Values estimated by a neural network for possibly hypothetical materials

Q: What does ML-r²SCAN give for ordered Mg0.75Zn0.25O in P-43m (at T = 300 K)?
A: The lattice thermal conductivity κ_pure of isotopically pure material is 46 W m-1 K-1.